A fitted model's guesses for real and hypothetical materials (not simulated directly).

We ran ML-r²SCAN+rVV10 on rhombohedral ordered Sr0.375Ca0.625O (R-3m) and found that its electron effective mass is 0.56 m0.